{"formula": "AlP5O14", "sg": "C2/c", "xc": "ML-r2SCAN", "mean electron effective mass [electron masses]": 0.55}
{"formula": "ScMnAl₅", "sg": "P4/mmm, tetragonal", "xc": "ML-PBEsol", "resistivity at 300 K [μΩ cm]": 25.3}